compound  symmetry  case  method  tensile surface stress averaged over directions [N/m]
InO₃Rh perovskite  -  (210) surface  ML-DFT-r2SCAN  1.73
Al₆VZr  P4/mmm  (101) surface  ML-DFT-r2SCAN  1.65
AgSc₂Te₄  R3̄m  (213̄1) surface  ML-r2SCAN+rVV10  0.34
Au₂BaF₁₂  P1  (21̄1) surface  ML-r2SCAN+rVV10  0.24
Eu3Hf3Sb4  P-6m2  (11-20) surface  ML-DFT-r2SCAN  0.80
Ag₂BaSe₂  P3̄m1  (101̄2) surface  ML-DFT-r2SCAN  0.16
Fe₂HgLaSn₂  I4/mmm  (101) surface  ML-DFT-r2SCAN  0.45
CrPPd₂  Fm3̄m  (110) surface  ML-DFT-r2SCAN  2.43
MnRh  P4/mmm  (110) surface  ML-DFT-r2SCAN  1.41
Bi₂O₁₅SrTi₅Zn  P6₃mc  (101̄0) surface  ML-DFT-r2SCAN  0.55
AlP₂  Pna2₁  (110) surface  ML-DFT-r2SCAN  0.44
Ba₂CuGa  R3m  (112̄3) surface  ML-DFT-r2SCAN  0.06
Bi6RuO12  P-1  (01-1) surface  ML-DFT-r2SCAN  0.29
Ba₅F₂HfN₄  Amm2  (100) surface  ML-DFT-r2SCAN  0.71
InLa₂Rh₂  P4/mbm  (201) surface  ML-DFT-r2SCAN  0.91
rocksalt BeTe  -  (100) surface  ML-r2SCAN+rVV10  1.08
KO₂Sb  C2/c  (111̄) surface  ML-DFT-r2SCAN  0.17
Ta4Ir5As5  I-4  (301) surface  ML-r2SCAN+rVV10  2.07
La₂Pd  Immm  (010) surface  ML-DFT-r2SCAN  0.76
SrFeTeF  P4/nmm  (102) surface  ML-DFT-r2SCAN  0.50
AsZr  P6₃/mmc  (0001) surface  ML-DFT-r2SCAN  1.07
BiPO4  I41/a  (101) surface  ML-DFT-r2SCAN  0.87
AuPu  Pm3̄m  (100) surface  ML-DFT-r2SCAN  0.33
B₆Cd₃Ti₄  Fmm2  (311) surface  ML-DFT-r2SCAN  1.89
NaO₄SiY  P2₁/c  (011) surface  ML-DFT-r2SCAN  0.04
Y5Ga2  C2/c  (110) surface  ML-DFT-r2SCAN  0.82
Ac₂O₅Ru  I4/m  (101) surface  ML-DFT-r2SCAN  0.40
ordered Mg₀.₅Cd₀.₅CaSe₂  I4̄2m  (102) surface  ML-r2SCAN+rVV10  0.25
MgPd₂Sn  Fm3̄m  (100) surface  ML-DFT-r2SCAN  1.15
O₆Pt₂Sr  P3̄1m  (0001) surface  ML-DFT-r2SCAN  -0.97
MgRu2Ge2  P4/mbm  (110) surface  ML-DFT-r2SCAN  2.57
CaIrMg₃  P2₁/m  (101̄) surface  ML-DFT-r2SCAN  0.61